Estimated by a model fitted to DFT

- o-HfO2 [Pca21], C atom at an interstitial site beside substitutional As on the Hf sublattice: ML-estimated HSE06 equilibrium binding energy at mid-gap 1.79 eV
- cubic Y2O3 [Ia-3], N_O-Zn_Y complex: estimated HSE06 (remark: shallow levels aren't counted) +1/-1 level relative to the VBM 2.45 eV